Properties predicted by machine learning (not first-principles results):

[ML-r2SCAN meta-GGA] a-La₂O₃–TiO₂–SiO₂ (30.7 mol% La₂O₃, 35.3 mol% TiO₂, 34 mol% SiO₂) (remark: a learned potential made the glass): formation energy = -3.38 eV/atom
[ML-r2SCAN+rVV10] C₉H₆FeO₈ (P1̄): electron effective mass = 6.0 m_e
[ML-HSE06 hybrid DFT] C₁₆H₁₄Au₂PdN₆ (C2/c): predicted band gap = 3.23 eV
[ML-r2SCAN with HSE06 band edges] CuMgVO₄ (Cmcm), Mo_V center (remark: further charges may be stable): transition level above valence band (+1/0) = 1.72 eV
[ML-HSE06 hybrid DFT] CaMgPb2O6 (P3): predicted band gap = 2.41 eV
[ML-r2SCAN meta-GGA] Pb₃CrO₆ (P1): formation energy = -1.56 eV/atom
[ML-r2SCAN meta-GGA] amorphous Al79Si17Ni4 oxide (remark: a learned potential made the glass): static dielectric constant = 7.8
[ML-DD-RSH-CAM] BaSr₂F₆ (I4/mmm), Cu_Sr center (remark: further charges may be stable): transition level above valence band (0/-1) = 7.94 eV